{"formula": "Ta2Ni3S8 (tantalum nickel sulfide)", "sg": "Pbam", "case": "interstitial H atom (H_i), in the growth that favours it most", "xc": "ML-r2SCAN with HSE06 band edges", "remark": "further charges may be stable", "defect formation energy with E_F halfway between the VBM and CBM [eV]": 0.8}
{"formula": "Y2TiS5", "sg": "Pnma", "case": "Ti migration by the vacancy mechanism, charge: 1, path: the easiest", "xc": "ML-HSE06 on a learned potential's paths", "migration energy [eV]": 1.5}
{"formula": "Ag2AlBS4", "sg": "I-4", "case": "S-on-Al antisite (SAl)", "xc": "ML-HSE06", "remark": "further charges may be stable", "E(+1/0) - E_VBM [eV]": 0.5}
{"formula": "TlTaSe3 (thallium tantalum selenide)", "sg": "P2_12_12_1", "case": "(001)-oriented surface", "xc": "ML-r2SCAN+rVV10", "E_surf [J m⁻²]": 0.3}